Machine-learning estimates for known or invented materials

crystal & symmetry & theory & result \\
\hline
Be$_3$Co$_8$Sr$_2$NaSi$_5$ & P4/mmm & ML-DFT-r2SCAN & heat of formation -0.3 eV/atom \\
HfSi/Cd$_2$SeTe(110) & - & ML-DFT-r2SCAN & interface energy E$_{int}$ 0.8 J/m^2 \\